# Surrogate-model predictions (not simulated directly)

According to ML-r2SCAN+rVV10, Hg4S3Te [R3m, #160] has a bulk modulus B_0 of 53 GPa.
According to ML-r2SCAN+rVV10, Cmcm CaSO4(001) on I4/mmm Ba4Sb2O(001) (remark: this method failed a lab check) has a separation work of 0.49 J m-2.
According to ML-r2SCAN+rVV10, non-crystalline Te-S-As (28 at.% S and 6 at.% As, balance Te) (remark: a learned potential made the glass) has a mass density (ρ) of 4.94 g/cm^3.
At the ML-DFT-r2SCAN level, Ca6Ge2O [P21/c, #14] shows a hole effective mass of 2.47 m_e.
According to ML-r2SCAN+rVV10, non-crystalline SiLaON (38.7 at.% Si, 2 at.% La, 17.2 at.% O and 42.1 at.% N) (remark: a learned potential made the glass) has a mass density (ρ) of 3.15 g/cm^3.
According to ML-DFT-r2SCAN, NSc5(100) [C2/m, #12] has a surface energy of 1.16 J m-2.
According to ML-DFT-HSE06, BaNNi2Sb [I4mm, #107] has an estimated band gap of 0.00 eV.
According to ML-DFT-r2SCAN, a dilute Fe impurity in W (wolfram) [Pm-3n, #223] has an enthalpy of dissolution of the solute from its elemental form of 0.68 eV.
At the ML-DFT-r2SCAN level, La3O12RuSr3Zn2 [Cm, #8] shows an average electron effective mass of 10.3 m_e.
According to ML-HSE06 + SOC, the MgSe0.75Te0.25/MgS heterojunction (substrate: AlAs0.3125P0.6875(001)) (remark: this method failed a lab check) has a barrier height for electrons going from MgSe0.75Te0.25 to MgS of 0.33 eV.
At the ML-DFT-HSE06 level, Bi2Rb3S6Y [C2/c, #15] shows an estimated band gap of 2.76 eV.
At the ML-r2SCAN+rVV10 level, the 1L-InSe/NbN(100) interface shows a W_ad (unrelaxed) of 1.52 J m-2.
According to ML-DFT-r2SCAN, amorphous Si76Zr13Mg11 oxide (remark: a learned potential made the glass) has a total dielectric constant (electronic + ionic) of 5.62.
According to ML-DFT-r2SCAN, Cs2GeOSSe(20-1) [C2/m, #12] (from the bulk band edges) has an ionization potential (IP) of 4.39 eV.
According to ML-HSE06 + SOC, the Al0.5Ga0.5As/Cd0.125Mg0.875Se heterojunction (substrate: InP(001)) (remark: this method failed a lab check) has a barrier height for electrons going from Al0.5Ga0.5As to Cd0.125Mg0.875Se of 0.00 eV.
At the ML-r2SCAN+rVV10 with HSE06 band edges level, Ge-site Co (CoGe) in As4CdGe2Mg [I-4, #82] (defect formation energy minimized over growth conditions) (remark: further charges may be stable) shows a ΔH_f (E_F = E_VBM + E_g/2) of 2.13 eV.